Calculated results with some random noise added

{"formula": "orthorhombic hafnium(IV) oxide", "sg": "Pca21", "case": "defect pair of a Sr atom occupying a Hf lattice site and a Sr atom occupying a Hf lattice site", "xc": "approximate HSE06", "complex binding energy ((Sr_Hf–Sr_Hf)′′′′ from Sr_Hf′′ + Sr_Hf′′, positive if bound) [eV]": -0.8}